Properties predicted by machine learning

According to ML-r2SCAN, Cu2InAlTe2S2 in C2 has a mean vibrational frequency of 172 1/cm.
According to ML-r2SCAN+U, Na3CrO4 in P21 has a gap to the next-higher conduction band in the same spin channel of 0.0 eV.